Task: estimate the ML-r2SCAN+rVV10 result for bilayer MnSe2 (remark: this method failed a lab check).
Answer: reversible work of separation per unit interface area 0.316 J/m²

Task: estimate the ML-r2SCAN meta-GGA result for amorphous Zr95Si5 oxide (remark: a learned potential made the glass).
Answer: static k value 23.1

Task: estimate the ML-r2SCAN+rVV10 result for amorphous Si89Cr11 oxide (remark: a learned potential made the glass).
Answer: elastic modulus (E) 66 GPa

Task: estimate the ML-r2SCAN with HSE06's shift result for Pb$_{0.63}$Hf$_{0.23}$Al$_{0.14}$O$_{1.3}$ glass (remark: a learned potential made the glass; this method failed a lab check).
Answer: predicted E$_g$ (Tauc) 2.97 eV